Machine-learning estimates, not calculations

P63/mmc PtSb(10-10) on P63/mmc Nb2GaC(0001) by estimated r²SCAN+rVV10 -> work of separation 3.3 J/m2